Learned estimates of DFT results for possibly hypothetical materials.

| Crystal | Symmetry | Case | Method | Remark | Result |
|---|---|---|---|---|---|
| hafnium(IV) nitride (Hf3N4) | I-43d | neutral hafnium vacancy, under hafnium-rich conditions | ML-r²SCAN | - | total magnetic moment change ΔM 0.03 Bohr magnetons |
| NiFe2Mn2P | P4 | - | ML-r²SCAN | - | elastic tensor component C44 84.9 GPa |
| CaGa2O4 | P21/c | Si on Ga's site, in the growth that favours it most | ML-r2SCAN with HSE06 band edges | further charges may be stable | defect formation energy ΔHD,q (q = +1, EF = EV) -3.33 eV |
| CdCaF4 | P4/mmm | - | ML-r2SCAN+rVV10 shifted to the HSE06 gap | - | direct-transition absorption onset at α = 1 × 10⁴ cm⁻¹ 7.25 eV |
| Al3LaO6 | Ia-3 | - | ML-r²SCAN | - | refractive index 1.91 |
| In0.1875Al0.8125N/In0.125Al0.875N on ZnO(10−10) | - | - | ML-HSE06 + SOC | - | estimated band gap Eg of In0.1875Al0.8125N 3.66 eV |
| LiCaThH6 | F-43m | - | ML-r²SCAN | - | net magnetization 0.000 μB per atom |
| GaCr2Si2 | P-3m1 | - | ML-r²SCAN | - | imaginary part of the dielectric constant due to interband transitions at 2 eV 18.2 |
| Rh4Y2SiGe3 | P-4m2 | - | ML-r²SCAN | - | imaginary part of the dielectric constant due to interband transitions at 1 eV 37.9 |
| Cu2HgSiTe2Se2 | C2 | interstitial H, in the growth that favours it most | ML-r2SCAN+rVV10 with HSE06 band edges | further charges may be stable | defect formation energy ΔHD,q (q = -1, EF = EV) 2.20 eV |
| ThAuYTe3 | Cmcm | - | ML-r²SCAN | - | electronic band gap at the r2SCAN level without SOC 0.43 eV |
| CoZrLi2 | P4mm | - | ML-r²SCAN | - | absorption cross section per unit volume of a small sphere in water from 700 to 1350 nm 5.69 μm²/μm³ |